Estimated by a model fitted to DFT

{"compound": "o-HfO₂", "space_group": "Pca2₁", "system": "defect pair of rhenium replacing hafnium and beryllium replacing hafnium (Re_Hf–Be_Hf)", "method": "ML-predicted HSE", "complex binding energy for neutral defects (energy released on pairing) [eV]": 4.97}
{"compound": "4H-SiC", "space_group": "P6₃mc", "system": "defect pair of arsenic replacing silicon and arsenic replacing carbon (As_Si–As_C)", "method": "estimated HSE", "complex binding energy for Fermi level in the middle of the gap (energy released on pairing) [eV]": -0.53}
{"compound": "diamond-cubic Ge", "space_group": "Fd3̄m", "system": "defect pair of a copper interstitial defect and substitutional boron (Cuᵢ–B_Ge)", "method": "estimated HSE", "complex binding energy for Fermi level in the middle of the gap (energy released on pairing) [eV]": 0.39}
{"compound": "HfSiO4", "space_group": "I41/amd", "system": "C on Hf's site next to C on Si's site", "method": "ML-HSE", "complex binding energy for C_Hf¹⁺ + C_Si¹⁺ → (C_Hf-C_Si)²⁺ (energy released on pairing) [eV]": 1.5}
{"compound": "cubic Y₂O₃", "system": "defect pair of magnesium replacing yttrium and boron replacing yttrium (Mg_Y–B_Y)", "method": "ML-HSE", "complex binding energy for B_Y¹⁺ + Mg_Y⁰ → (B_Y-Mg_Y)¹⁺ (energy released on pairing) [eV]": 1.01}
{"compound": "rhombohedral LaAlO₃", "space_group": "R3̄c", "system": "defect pair of zirconium replacing aluminum and titanium replacing aluminum (Zr_Al–Ti_Al)", "method": "surrogate HSE", "complex binding energy for Fermi level at the valence band maximum (energy released on pairing) [eV]": -0.04}
{"compound": "wurtzite GaN", "system": "defect pair of molybdenum replacing gallium and chlorine replacing nitrogen (Mo_Ga–Cl_N)", "method": "ML-HSE", "complex binding energy for Cl_N²⁺ + Mo_Ga³⁺ → (Cl_N-Mo_Ga)⁵⁺ (energy released on pairing) [eV]": -2.57}
{"compound": "diamond cubic Si", "space_group": "Fd-3m", "system": "Bi on Si's site next to Pd on Si's site", "method": "ML-estimated HSE", "complex binding energy for Bi_Si¹⁺ + Pd_Si¹⁻ → (Bi_Si-Pd_Si)⁰ (energy released on pairing) [eV]": 0.57}
{"compound": "rutile TiO2", "space_group": "P42/mnm", "system": "Ba on Ti's site next to interstitial Li", "method": "ML-estimated HSE", "complex binding energy for Ba_Ti¹⁺ + Liᵢ¹⁺ → (Ba_Ti-Liᵢ)²⁺ (energy released on pairing) [eV]": 0.12}
{"compound": "m-ZrO₂", "system": "defect pair of silicon replacing zirconium and arsenic replacing zirconium (Si_Zr–As_Zr)", "method": "ML-estimated HSE", "complex binding energy for neutral defects (energy released on pairing) [eV]": 0.5}
{"compound": "zincblende Si₀.₅Ge₀.₅", "system": "defect pair of tantalum replacing germanium and sulfur replacing silicon (Ta_Ge–S_Si), modeled as an ordered alloy", "method": "estimated HSE", "complex binding energy for S_Si⁰ + Ta_Ge¹⁺ + e⁻ → (S_Si-Ta_Ge)⁰ (energy released on pairing) [eV]": 1}
{"compound": "theta-Al₂O₃", "system": "defect pair of titanium replacing aluminum and phosphorus replacing oxygen (Ti_Al–P_O)", "method": "ML-predicted HSE", "complex binding energy for P_O¹⁻ + Ti_Al¹⁺ → (P_O-Ti_Al)⁰ (energy released on pairing) [eV]": 1.46}
{"compound": "h-BN", "space_group": "P6₃/mmc", "system": "defect pair of an iron interstitial defect and tin replacing boron (Feᵢ–Sn_B)", "method": "ML-predicted HSE", "complex binding energy for Sn_B¹⁺ + Feᵢ⁰ → (Sn_B-Feᵢ)¹⁺ (energy released on pairing) [eV]": 1.42}
{"compound": "B4 ZnO", "system": "defect pair of a lithium interstitial defect and phosphorus replacing oxygen (Liᵢ–P_O)", "method": "ML-HSE", "complex binding energy for P_O¹⁻ + Liᵢ¹⁺ → (P_O-Liᵢ)⁰ (energy released on pairing) [eV]": 0.76}
{"compound": "quartz (SiO₂)", "space_group": "P3₂21", "system": "defect pair of a missing oxygen atom and niobium replacing silicon (v_O–Nb_Si)", "method": "estimated HSE", "complex binding energy for Fermi level in the middle of the gap (energy released on pairing) [eV]": 0.83}
{"compound": "CaF2", "space_group": "Fm-3m", "system": "Br on F's site next to O on F's site", "method": "surrogate HSE", "complex binding energy for Br_F²⁺ + O_F²⁺ → (Br_F-O_F)⁴⁺ (energy released on pairing) [eV]": 0.17}
{"compound": "ordered Hf₀.₅Zr₀.₅O₂", "space_group": "Pc", "system": "defect pair of phosphorus replacing hafnium and arsenic replacing hafnium (P_Hf–As_Hf), modeled as an ordered alloy", "method": "ML-predicted HSE", "complex binding energy for As_Hf¹⁻ + P_Hf¹⁺ → (As_Hf-P_Hf)⁰ (energy released on pairing) [eV]": 0.77}
{"compound": "beta-Si₃N₄", "system": "defect pair of a hydrogen interstitial defect and calcium replacing silicon (Hᵢ–Ca_Si)", "method": "surrogate HSE", "complex binding energy for neutral defects (energy released on pairing) [eV]": 4.57}